ML-r²SCAN with HSE06's shift gives glassy Hf0.48Zr0.25Ti0.15Al0.12O1.94 (remark: a learned potential made the glass; this method failed a lab check) an estimated Tauc gap energy ET of 4.4 eV.
ML-r²SCAN+rVV10 predicts that amorphous Bi78B20O2 oxide (remark: a learned potential made the glass) has a mass density (ρ) of 7.8 g/cc.
ML-r²SCAN predicts that glassy Si0.54P0.28Al0.18O2.05 (remark: a learned potential made the glass) has a dielectric constant κ (static) of 4.2.
ML-r²SCAN+rVV10 predicts that 1L MoS2 supported on HfSiS has an unrelaxed work of separation W_sep of 0.3 J/m2.
ML-r²SCAN gives MoRh on a HfSiO4 substrate (remark: a learned potential made the glass) an unrelaxed work of separation of 1.3 J/m2.
ML-r²SCAN+rVV10 with HSE06 band edges gives monolayer GaTe on Ru(10-10) (remark: this method failed a lab check) a Schottky barrier to the conduction band of 0.8 eV.
ML-r²SCAN gives melt-quenched amorphous Ni0.75Pb0.14P0.11 (remark: a learned potential made the glass) a formation energy of -0.1 eV atom⁻¹.
ML-r²SCAN+rVV10 predicts that Re(0001) on a rock salt-structured NaF(001) substrate (remark: this method failed a lab check) has an interface separation energy of 0.4 J/m2.
ML-r²SCAN gives melt-quenched amorphous W0.52Ba0.22P0.18B0.08 (remark: a learned potential made the glass) a mass density (ρ) of 9.8 g/cc.
ML-HSE predicts that Cs2USe4 (I4/mmm) has an estimated bandgap energy of 0.9 eV.
ML-r²SCAN gives the (010) surface of MgNb6Co5 (Cmmm) a r2SCAN-calculated adsorption energy E_ads for NH3 of -1.1 eV.
ML-r²SCAN gives the neutral Cu vacancy in Cu5 Mn1 (Cmmm, #65) (μ_Cu at the Cu-rich limit) a defect formation energy of 1.1 eV.